A fitted model's guesses for possibly hypothetical materials

ML-r2SCAN run on K in Co at 750 K finished: free energy change per solute atom on segregation from the bulk to grain boundaries = -1.86 eV
ML-r2SCAN run on Co with In in solid solution (750 K) finished: free energy change per solute atom on segregation from the bulk to grain boundaries = -0.68 eV
ML-r2SCAN run on Nb in Ir at 550 K finished: free energy change per solute atom on segregation from the bulk to grain boundaries = -0.34 eV
ML-r2SCAN run on Cu with Ti in solid solution (800 K) finished: free energy change per solute atom on segregation from the bulk to grain boundaries = -0.42 eV